Surrogate-model predictions

{"compound": "Si2N2O", "space_group": "Cmc21", "system": "Cu on Si's site next to a vacancy of N", "method": "estimated HSE", "complex binding energy for EF at the CBM (positive means attraction) [eV]": -1.24}
{"compound": "Ge", "system": "S–Mg complex (S_Ge–Mg_Ge)", "method": "estimated HSE", "complex binding energy for neutral pair from neutral constituents (positive means attraction) [eV]": 2.71}
{"compound": "AlN", "system": "O–Cl complex (O_N–Cl_N)", "method": "ML-predicted HSE", "complex binding energy for (Cl_N–O_N)[−] formed from Cl_N[0] + O_N[−] (positive means attraction) [eV]": 0.89}
{"compound": "monoclinic HfO₂", "system": "Ca–As complex (Ca_Hf–As_O)", "method": "ML-HSE", "complex binding energy for (As_O–Ca_Hf)[2−] formed from As_O[0] + Ca_Hf[2−] (positive means attraction) [eV]": 0.37}
{"compound": "h-BN", "space_group": "P63/mmc", "system": "N on B's site next to a vacancy of N", "method": "estimated HSE", "complex binding energy for neutral pair from neutral constituents (positive means attraction) [eV]": 2.97}
{"compound": "A-La₂O₃", "system": "Y–Fe complex (Y_La–Fe_La)", "method": "surrogate HSE", "remark": "shallow levels aren't counted", "E(+/0) - E_VBM [eV]": 0.97}
{"compound": "bixbyite In2O3", "space_group": "Ia-3", "system": "Mo on In's site next to a vacancy of O", "method": "ML-estimated HSE", "remark": "shallow levels aren't counted", "E_CBM - E(3+/2+) [eV]": 0.59}
{"compound": "monoclinic Ga₂O₃", "system": "N–Sn complex (Nᵢ–Sn_Ga)", "method": "estimated HSE", "complex binding energy for neutral pair from neutral constituents (positive means attraction) [eV]": 1.9}